Properties predicted by machine learning for materials that may not exist (not first-principles results):

crystal	space group	case	method	remark	result
La(SiN2)F (032) surface	P-1	-	ML-r²SCAN	-	surface energy 1.08 J/m2
a-Al0.7Ga0.3O1.5/1L WSe2 insulator-semiconductor interface	-	-	ML-r2SCAN with hybrid band edges	a learned potential made the glass; this method failed a lab check	electron barrier 0.51 eV
double-layer SnSe	-	-	ML-r2SCAN+rVV10	this method failed a lab check	work of separation 0.494 J/m²
I4/m Hf5Te4(100) on P42/mnm MnF2(100)	-	-	ML-r2SCAN+rVV10	this method failed a lab check	work of separation 0.65 J/m²
Ra2SrGeO5	C2	-	ML-DD-r2SCANH with spin-orbit coupling	-	predicted band gap 5.71 eV
Mg3Ti2H6Pb2O11	P21	-	ML-r²SCAN	-	electronic permittivity by r2SCAN 4.05
Y11Zn4Ga2CuRh4 (031) surface	Immm	-	ML-r²SCAN	-	adsorption energy of H by r2SCAN -0.94 eV
Ge in Ni at 700 K	-	-	ML-r²SCAN	-	free energy of segregation to grain boundaries -0.37 eV
RuAu3P3 (010) surface	P21/m	-	ML-r²SCAN	-	work function 5.13 eV
O solute in Cu at 500 K	-	-	ML-r²SCAN	-	free energy of segregation to grain boundaries -0.87 eV
P21/m TiS3(001) on Cmcm TaB(010), fit 2	-	-	ML-r2SCAN+rVV10	this method failed a lab check	work of separation 3.63 J/m²
MgV2Cu2SnO10	Cmcm	-	ML-r2SCAN+U	-	shear modulus 49 GPa
monolayer Bi2Te3 on ZrN(100)	-	-	ML-r2SCAN+rVV10	-	unrelaxed work of separation 1.15 J/m²
4H SiC(0001)A on 4H SiC(10-10)	-	-	ML-r2SCAN+rVV10	this method failed a lab check	work of separation 4.38 J/m²
Li8Co7Ni16Rh	P-43m	-	ML-r²SCAN	-	formation energy 0.05 eV/atom
BeAs2	C2/c	C_As, in the growth environment that most promotes this defect	ML-r2SCAN with HSE06 band edges	further charges may be stable	formation energy with Fermi level in mid gap 2.09 eV
V13Ga3	Amm2	-	ML-r2SCAN, quasi-harmonic to first order	-	mean linear thermal expansion at 300 K by r2SCAN 9.3 10⁻⁶/K
amorphous As0.18Te0.21Se0.5S0.11	-	-	ML-r2SCAN+rVV10	a learned potential made the glass	formation energy 0.04 eV/atom
ThSiO4	I41/amd	(100) surface	ML-r²SCAN	-	ionization potential 7.09 eV
LaMg3CuAg	I4/mcm	-	ML-r²SCAN	-	predicted band gap 0.00 eV
RhIn8	I4/mmm	-	ML-PBEsol	-	resistivity at 300 K 24.0 μΩ cm
NiTe2 contact to 1L SnS	-	-	ML-r2SCAN+rVV10	-	unrelaxed work of separation 0.40 J/m²
CaB4Te7	Pm-3m	F_Te, in the growth environment that most promotes this defect	ML-r2SCAN with HSE06 band edges	further charges may be stable	formation energy with Fermi level in mid gap 1.91 eV
amorphous Ga0.76Sn0.17W0.07O1.69	-	-	ML-r²SCAN	a learned potential made the glass	static dielectric constant 12.1